## SrZrZn$_{2}$ (P4/mmm)
ML-r²SCAN results
plasma frequency ω$_{p}$: 3.53 eV

## Y$_{3}$ThCo$_{6}$ (Imm2)
ML-r²SCAN results
plasma frequency ω$_{p}$: 1.75 eV

## Ti$_{4}$CoInO$_{2}$ (P$\bar{6}$m2)
ML-r²SCAN results
plasma frequency ω$_{p}$: 2.27 eV

## VFe5Ga2 (R-3m)
ML-r²SCAN results
plasma frequency ω$_{p}$: 3.51 eV